* Li2MnS2 (I4/mmm): ML-DFT-HSE06 predicted band gap 3.29 eV
* Bi₂O(AsO₄) (C2/c): ML-DFT-HSE06 predicted band gap 2.76 eV
* Ag₄Bi₄(SeO₄)(SO₄)₇ (Cm): ML-DFT-HSE06 predicted band gap 4.14 eV
* V₂MoTe₄Se₂ (R3m): ML-DFT-HSE06 predicted band gap 0.04 eV
* ordered Zn₀.₅Cd₀.₅GeAs₂ (I-4): ML-GW (G0W0@r²SCAN) predicted band gap 0.66 eV
* Ba₂ZnRhO₆ (Fm-3m): ML-DFT-HSE06 predicted band gap 1.24 eV
* Zn₇In₇Co₂As₇S₁₀ (P2₁/c): ML-QSGW predicted band gap 1.34 eV
* NiAcIrO₅ (C2/c): ML-DFT-HSE06 predicted band gap 0.91 eV
* Sr₂La₄Te₄Pd₃Rh₃S₄ (I-4): ML-evGW0 predicted band gap 0.38 eV
* C5H4ClNO2 (P21/c): ML-DFT-HSE06 predicted band gap 3.53 eV
* FeYCl₆ (R-3): ML-DFT-HSE06 predicted band gap 3.03 eV
* C₇H₁₁NOSe (P-1): ML-DFT-HSE06 predicted band gap 4.02 eV
* TlGeF₃ (P2₁/m): ML-DFT-HSE06 predicted band gap 4.35 eV
* ZnNiW₂O₈ (Ibca): ML-GW (G0W0@r²SCAN) predicted band gap 3.52 eV
* Sb₂MnGaTe₄ (I-42m): ML-DFT-HSE06 predicted band gap 0.07 eV
* CaCoGeO₄ (Pnma): ML-DFT-HSE06 predicted band gap 3.84 eV
* KSr₂BeF₉ (P-1): an ML model of an optimally tuned hybrid with spin-orbit coupling predicted band gap 7.30 eV
* SrIn₂H₄O₂ (I4/mmm): ML-DFT-HSE06 predicted band gap 1.71 eV
* Sr₄P₂Se (Pbam): ML-G0W0 with spin-orbit coupling predicted band gap 1.98 eV
* GeRuIrTeSe₂ (Pc): ML-DFT-HSE06 predicted band gap 0.81 eV
* Sc₈ZnAl₁₀ (P4/nnc): ML-DD-r²SCANH with r²SCAN's spin-orbit coupling predicted band gap 0.57 eV
* Ge₂Sb₃S₁₀ (P1): ML-DFT-HSE06 predicted band gap 2.05 eV
* Ca₂NiSbO₆ (P2₁/m): ML-DFT-HSE06 predicted band gap 0.47 eV
* K₂H₂Se (C2/c): ML-DFT-HSE06 predicted band gap 4.42 eV